# ML estimates for known or invented materials (not first-principles results)

formula & symmetry & theory & magnetization M [μB/atom] \\
\hline
CaCu3As2 & C2/m & ML-r2SCAN meta-GGA & 0.000 \\
Li7LuSeI9 & Pmmn, No. 59 & ML-optB86b-vdW & 0.000 \\
Ra2LuNpO6 & Fm-3m & ML-r2SCAN meta-GGA & 0.003 \\
Ir2Pt3P10 & Pc, No. 7 & ML-r2SCAN meta-GGA & 0.000 \\